Surrogate-model predictions

compound & symmetry & system & theory & remark & result \\
\hline
h-boron nitride & - & N antisite on the B site complexed with a substitutional W impurity at the B site (N$_{B}$–W$_{B}$) & surrogate HSE06 hybrid DFT & - & complex binding energy for neutral defects (isolated defects minus complex) 1.65 eV \\
monoclinic hafnium(IV) oxide & - & substitutional P impurity at the Hf site complexed with a substitutional Se impurity at the O site (P$_{Hf}$–Se$_{O}$) & estimated HSE06 hybrid DFT & - & complex binding energy for P$_{Hf}^{•}$ + Se$_{O}^{••••}$ ⇌ (P$_{Hf}$–Se$_{O}$)$^{•••••}$ (isolated defects minus complex) 1.34 eV \\
4H-carborundum & #186 & substitutional Te impurity at the Si site complexed with a C vacancy (Te$_{Si}$–V$_{C}$) & estimated HSE06 hybrid DFT & shallow levels aren't counted & (0/+1) level relative to the valence band maximum 1.51 eV \\
TiO2 & I41/amd & Ta migration by the interstitial mechanism, anatase, charge +2 & estimated HSE06 hybrid DFT & - & migration barrier 1.53 eV \\
beta-trisilicon tetranitride & - & C interstitial complexed with a Li interstitial (C$_{i}$–Li$_{i}$) & surrogate HSE06 hybrid DFT & shallow levels aren't counted & (+2/+3) level relative to the valence band maximum 0.19 eV \\
zinc-blende SiGe & F-43m & Cd on Si's site next to a vacancy of Si, an ordered alloy & surrogate HSE06 hybrid DFT & shallow levels aren't counted & (−3/−2) level relative to the valence band maximum 1.05 eV \\
2H-moly disulfide & - & substitutional Sn impurity at the Mo site complexed with a F interstitial (Sn$_{Mo}$–F$_{i}$) & estimated HSE06 hybrid DFT & shallow levels aren't counted & (−3/−2) level's depth below the conduction band minimum 0.37 eV \\
elemental silicon & - & substitutional Pt dopant complexed with a Cl interstitial (Pt$_{Si}$–Cl$_{i}$) & ML-HSE06 hybrid DFT & - & complex binding energy for Pt$_{Si}$′ + Cl$_{i}^{•}$ ⇌ (Pt$_{Si}$–Cl$_{i}$)$^{×}$ (isolated defects minus complex) 1.23 eV \\
wurtzite ZnO & - & Fe on Zn's site next to K on Zn's site & ML-HSE06 hybrid DFT & - & complex binding energy for Fe$_{Zn}^{•}$ + K$_{Zn}$′ ⇌ (Fe$_{Zn}$–K$_{Zn}$)$^{×}$ (isolated defects minus complex) 0.67 eV \\
zinc-blende GaAs & F-43m & N on As's site next to interstitial Cu & estimated HSE06 hybrid DFT & - & complex binding energy for N$_{As}^{×}$ + Cu$_{i}$′ ⇌ (N$_{As}$–Cu$_{i}$)′ (isolated defects minus complex) 0.61 eV \\
α-quartz SiO2 & P3221 & Li on Si's site next to interstitial Li & ML-predicted HSE06 hybrid DFT & - & complex binding energy for neutral defects (isolated defects minus complex) 7.71 eV \\
c-diindium trioxide & - & substitutional Mo impurity at the In site complexed with a substitutional Se impurity at the O site (Mo$_{In}$–Se$_{O}$) & estimated HSE06 hybrid DFT & - & complex binding energy for E$_F$ = E$_v$ + E$_g$/2 (isolated defects minus complex) 0.12 eV \\
wurtzite GaN & P63mc & O on N's site next to interstitial Ga & ML-predicted HSE06 hybrid DFT & shallow levels aren't counted & (0/+1) level's depth below the conduction band minimum 0.42 eV \\
monoclinic zirconium(IV) oxide & - & substitutional Ge impurity at the Zr site complexed with a vanadium interstitial & ML-estimated HSE06 hybrid DFT & shallow levels aren't counted & (+1/+2) level relative to the valence band maximum 2.92 eV \\
magnesium monoxide & - & substitutional Al impurity at the Mg site complexed with a substitutional Fe impurity at the Mg site (Al$_{Mg}$–Fe$_{Mg}$) & surrogate HSE06 hybrid DFT & - & complex binding energy for p-type limit, E$_F$ = E$_v$ (isolated defects minus complex) -0.72 eV \\
antiferrodistortive strontium titanium trioxide & - & substitutional As impurity at the Sr site complexed with a substitutional B impurity at the Sr site (As$_{Sr}$–B$_{Sr}$) & ML-estimated HSE06 hybrid DFT & - & complex binding energy for As$_{Sr}^{•}$ + B$_{Sr}^{•}$ ⇌ (As$_{Sr}$–B$_{Sr}$)$^{••}$ (isolated defects minus complex) 0.61 eV \\
zinc-blende InP & F-43m & C on In's site next to interstitial Na & estimated HSE06 hybrid DFT & - & complex binding energy for neutral defects (isolated defects minus complex) 0.87 eV \\
aluminium nitride & - & substitutional Li impurity at the Al site complexed with a N antisite on the Al site (Li$_{Al}$–N$_{Al}$) & surrogate HSE06 hybrid DFT & - & complex binding energy for Li$_{Al}^{×}$ + N$_{Al}^{••}$ ⇌ (Li$_{Al}$–N$_{Al}$)$^{••}$ (isolated defects minus complex) 1.42 eV \\
orthorhombic disilicon dinitride oxide & #36 & interstitial Mn (Mn$_{i}$) diffusion, q=+2 & estimated r2SCAN meta-GGA & - & migration barrier 0.5 eV \\
corundum (aluminum(III) oxide) & - & substitutional P impurity at the O site complexed with an O vacancy (P$_{O}$–V$_{O}$) & ML-estimated HSE06 hybrid DFT & - & complex binding energy for neutral defects (isolated defects minus complex) 1.8 eV \\
zinc-blende ZnS & #216 & interstitial Li (Li$_{i}$) diffusion, q=+1 & ML-predicted r2SCAN meta-GGA & - & migration barrier 0.59 eV \\
garnet Y$_3$Al$_5$O$_{12}$ & #230 & O-vacancy-assisted migration of O-site S, q=0 & ML-estimated r2SCAN meta-GGA & - & migration barrier 3.65 eV \\
ordered Hf$_{0.5}$Zr$_{0.5}$O$_2$ & #7 & substitutional Ga impurity at the O site complexed with a Fe interstitial (Ga$_{O}$–Fe$_{i}$), ordered alloy & surrogate HSE06 hybrid DFT & - & complex binding energy for neutral defects (isolated defects minus complex) 1.64 eV \\
AlAs & F-43m & N migration by the interstitial mechanism, zinc-blende, charge -2 & ML-estimated r2SCAN meta-GGA & - & migration barrier 1.61 eV \\
Ge & Fd-3m & Ca migration by the vacancy mechanism, diamond-cubic, on Ge's site, paired with a vacancy of Ge, charge +2 & ML-predicted r2SCAN meta-GGA & - & migration barrier 1.65 eV \\
zircon-type hafnium(IV) silicate & - & substitutional C impurity at the O site complexed with a substitutional Zr impurity at the Si site (C$_{O}$–Zr$_{Si}$) & ML-HSE06 hybrid DFT & shallow levels aren't counted & (+1/+2) level relative to the valence band maximum 3 eV \\
β-gallium sesquioxide & - & substitutional Ti impurity at the Ga site complexed with a substitutional Ti impurity at the Ga site (Ti$_{Ga}$–Ti$_{Ga}$) & ML-predicted HSE06 hybrid DFT & shallow levels aren't counted & (0/+1) level relative to the valence band maximum 3.63 eV \\
cuprite red copper oxide & #224 & interstitial Hf (Hf$_{i}$) diffusion, q=0 & estimated HSE06 hybrid DFT & - & migration barrier 0.83 eV \\
InGaZnO4 & P2/m & Br on O's site next to Re on Zn's site, an ordered alloy & surrogate HSE06 hybrid DFT & - & complex binding energy for Br$_{O}^{•}$ + Re$_{Zn}^{••}$ ⇌ (Br$_{O}$–Re$_{Zn}$)$^{•••}$ (isolated defects minus complex) -0.83 eV \\
gallium monophosphide & - & substitutional Mg impurity at the Ga site complexed with a substitutional Se impurity at the P site (Mg$_{Ga}$–Se$_{P}$) & estimated HSE06 hybrid DFT & - & complex binding energy for Mg$_{Ga}$′ + Se$_{P}^{•}$ ⇌ (Mg$_{Ga}$–Se$_{P}$)$^{×}$ (isolated defects minus complex) 0.67 eV \\
bixbyite scandium sesquioxide & #206 & O-vacancy-assisted migration of O-site As, q=-1 & surrogate HSE06 hybrid DFT & - & migration barrier 3.09 eV \\
calcium difluoride & #225 & substitutional La impurity at the Ca site complexed with a substitutional Sc impurity at the Ca site (La$_{Ca}$–Sc$_{Ca}$) & ML-estimated HSE06 hybrid DFT & - & complex binding energy for E$_F$ = E$_v$ + E$_g$/2 (isolated defects minus complex) -0.25 eV \\